Estimates, from a fitted model

# ML-estimated Poisson coefficient; ML-estimated bulk modulus K [gigapascals]
Ba2 Ta1 is 0.27 17
Li2Al is 0.22 32
Na1 P3 Zn4 is 0.28 53
Ti0.97In0.03N0.93 is 0.23 290
CsBi1.99Sb0.01Pt0.8 is 0.32 30
Ho0.23La2.77NbO7 is 0.27 110
Al4 Dy1 Pt1 is 0.24 110
Ru3W is 0.27 310